Surrogate-model predictions

## Nb6C5(110) [C2/m]/ZnSe(111)B [F-43m] junction
ML-predicted r2SCAN+rVV10 results
remark: this method failed a lab check: work of separation
work of separation (WoS): 2.02 J/m²

## Im-3m V(111) on Cmcm TiSi2(010)
ML-predicted r2SCAN+rVV10 results
work of separation (WoS): 5.06 J/m²

## La(111) on Co2Si-structured Ni2Si(100)
ML-predicted r2SCAN+rVV10 results
remark: this method has passed no lab check, and failed one on pairs that react
interfacial cleavage energy: 3.19 J/m²

## NbB(001) [Cmcm]/TbTe(100) [Fm-3m] junction
ML-predicted r2SCAN+rVV10 results
work of separation (WoS): 2.03 J/m²

## LaPt2(111) [Fd-3m]/PrCd(111) [Pm-3m] junction
ML-predicted r2SCAN+rVV10 results
work of separation (WoS): 3.02 J/m²

## NiS(02-21) [R3m]/Si(110) [Fd-3m] junction
ML-predicted r2SCAN+rVV10 results
remark: this method failed a lab check: work of separation
work of separation (WoS): 2.08 J/m²

## CoGe2(110) [Cmce]/PrCd(111) [Pm-3m] junction
ML-predicted r2SCAN+rVV10 results
work of separation (WoS): 2.88 J/m²

## LaMg3(110) [Fm-3m]/BaAgP(10-10) [P63/mmc] junction
ML-predicted r2SCAN+rVV10 results
remark: this method failed a lab check: work of separation
work of separation (WoS): 1.2 J/m²